# Predictions of a model fitted to DFT for known or invented materials

ML-DFT-r2SCAN run on Ti4InSe8 [R-3m] finished: ε_2 at 1 eV excluding the intraband (Drude) term = 16.0